These calculated values have been blurred a little, so none is exact

{"formula": "4H-SiC", "sg": "P63mc", "case": "F_C-V_Si complex", "xc": "approximate HSE06", "remark": "v_Si can rearrange into a lower defect", "complex binding energy, F_C(+1) + v_Si(-3) → F_C–v_Si(-2) [eV]": 4.7}
{"formula": "bulk hexagonal BN", "case": "Al on B's site next to Si on B's site", "xc": "approximate HSE06", "energy released by the reaction Al_B(0) + Si_B(+1) → Al_B–Si_B(+1) [eV]": 0.45}